# Machine-learning estimates for real and hypothetical materials (not first-principles results)

## monoclinic WTaNaN4 in P2_1
ML-r²SCAN results
conduction-band effective mass: 1.04 mₑ